# Properties predicted by machine learning for possibly hypothetical materials (not first-principles results)

Formula; Symmetry; System; Theory; Remark; Ionization potential [eV]
(101) AgCd2LaO4 surface; I-42m, #121; from the bulk band edges; ML-HSE; -; 5.51
ZnGa2GeO6; R3; (0001) surface, from the bulk band edges; ML-r²SCAN; -; 6.87
(110) MgSr16O32 surface; P2/m, #10; from the bulk band edges; ML-HSE; -; 4.80
MnAsSbO6; Pbcn; (001) surface, from the bulk band edges; ML-r2SCAN+U; -; 6.89
(110) CdAl2SnAs4 surface; I-42m, #121; from the bulk band edges; ML-HSE; -; 5.44
(010) Sr3WN4 surface; Pmn21, #31; from the bulk band edges; ML-r²SCAN; -; 2.56
(100) Ra3GeO surface; Pnma, #62; from the bulk band edges; ML-HSE; -; 1.85
(1-10) FeAlSi4O11 surface; P1, #1; from the bulk band edges; ML-HSE; -; 9.00
Na6(SO4)2·H2O; C2/c; (100) surface, from the bulk band edges; ML-r²SCAN; -; 5.43
NiP2O6; P-1; (11-1) surface, from the bulk band edges; ML-HSE; -; 9.94
Cu2HgSiSe4; Pm; (101) surface, from the bulk band edges; ML-r²SCAN; -; 4.93
(100) ordered Hf0.75Zr0.25O2 surface; C2/c, #15; from the bulk band edges; ML-HSE; -; 8.10
(001) LaTa3O9 surface; P21/m, #11; from the bulk band edges; ML-HSE; -; 7.25
(111) CaAg3F12 surface; Fdd2, #43; from the bulk band edges; ML-r2SCAN+U; -; 8.95
(10-10) Mg(OH)2 surface; P-3m1, #164; from the bulk band edges; ML-r2SCAN+U+rVV10; -; 5.39
(11-1) RbAsF4·2H2O surface; C2/c, #15; from the bulk band edges; ML-r2SCAN+U; -; 7.19
Ag2TiV2S6; C2/m; (11-1) surface, from the bulk band edges; ML-r²SCAN; -; 5.60
(0001) YFeTeO6 surface; P-31c, #163; from the bulk band edges; ML-r2SCAN+U; -; 6.38
ErNbO4; C2/c; (112) surface, from the bulk band edges; ML-HSE; 4f levels left out; 8.33
SrO; Pmn21; (010) surface, from the bulk band edges; ML-HSE; -; 4.19
(10-4) Zn4BeO5 surface; P21/c, #14; from the bulk band edges; ML-r²SCAN; -; 6.26
(11-20) RbNaSeO4 surface; P63, #173; from the bulk band edges; ML-HSE; -; 8.23
(02-21) Mg2ZnIrO6 surface; R3, #146; from the bulk band edges; ML-HSE; -; 7.33
(10-1) Rb2La14W9O49 surface; P2/c, #13; from the bulk band edges; ML-r²SCAN; -; 5.94
(116) Nd9Cu3Si3Te14S7 surface; I-4m2, #119; from the bulk band edges; ML-HSE; 4f levels left out; 5.35
(10-11) MgZn2P2 surface; P-3m1, #164; from the bulk band edges; ML-r²SCAN; -; 4.24
(001) YNaOS surface; P4/nmm, #129; from the bulk band edges; ML-HSE; -; 4.59
(301) AlCdGe2As5 surface; Pnma, #62; from the bulk band edges; ML-HSE; -; 5.11
(10-1) Rb3FrTiO4 surface; P21/c, #14; from the bulk band edges; ML-HSE; -; 3.93
(01-12) LiYZnAs2 surface; P3m1, #156; from the bulk band edges; ML-HSE; -; 4.05
As2Se2S; R-3m; (10-14) surface, from the bulk band edges; ML-HSE; -; 5.26
(100) YAgSn2S4 surface; P2/m, #10; from the bulk band edges; ML-HSE; -; 4.41